ML estimates for known or invented materials (not simulated directly):

ML-r2SCAN+rVV10 with HSE06 band edges predicts that potassium(110) on top of calcium zirconate (001) (orthorhombic perovskite structure) has an electron barrier of 0.84 eV.

ML-r2SCAN+rVV10 with HSE06 band edges gives Pb(001) on LaAlO3(11−20) (rhombohedral perovskite structure) an electron barrier of 1.46 eV.

ML-r2SCAN+rVV10 with HSE06 band edges gives nickel(001) on top of lanthanum oxide (0001) (A-type sesquioxide structure) an electron barrier of 1.94 eV.

ML-r2SCAN+rVV10 with HSE06 band edges gives osmium(0001) on top of calcium oxide (001) (rock salt structure) an electron barrier of 3.05 eV.

ML-r2SCAN+rVV10 with HSE06 band edges predicts that Ru(0001) on SiO2(001) (α-cristobalite structure) has an electron barrier of 3.56 eV.

ML-r2SCAN+rVV10 with HSE06 band edges predicts that cadmium(0001) on top of lanthanum oxyorthosilicate (100) (X1 oxyorthosilicate structure) has an electron barrier of 2.55 eV.

ML-r2SCAN+rVV10 with HSE06 band edges gives Pt(001) on CeO2(111) (fluorite structure) an electron barrier of 0.96 eV.

ML-r2SCAN+rVV10 with HSE06 band edges predicts that iridium(001) on top of disilicon dinitride oxide (110) (sinoite structure) has an electron barrier of 4.44 eV.

ML-r2SCAN+rVV10 with HSE06 band edges gives Mo(110) on C(110) (diamond structure) an electron barrier of 4.14 eV.

ML-r2SCAN+rVV10 with HSE06 band edges predicts that zinc(0001) on top of tantalum(V) nitride (011) (pseudobrookite structure) has an electron barrier of 0.00 eV.

ML-r2SCAN+rVV10 with HSE06 band edges predicts that rhodium(111) on top of aluminum nitride (10−10) (wurtzite structure) has an electron barrier of 3.43 eV.

ML-r2SCAN+rVV10 with HSE06 band edges predicts that silver(001) on top of yttrium disilicate (110) (thortveitite structure) has an electron barrier of 2.53 eV.

ML-r2SCAN+rVV10 with HSE06 band edges gives titanium aluminide (101) on top of cadmium fluoride (111) (fluorite structure) an electron barrier of 0.10 eV.

ML-r2SCAN+rVV10 with HSE06 band edges predicts that gold(111) on top of tantalum pentoxide (110) (B-type pentoxide structure) has an electron barrier of 2.71 eV.

ML-r2SCAN+rVV10 with HSE06 band edges predicts that vanadium(110) on top of yttrium orthoaluminate (100) (orthorhombic perovskite structure) has an electron barrier of 2.53 eV.

ML-r2SCAN+rVV10 with HSE06 band edges gives iridium(111) on top of zinc tungstate (010) (wolframite structure) an electron barrier of 0.87 eV.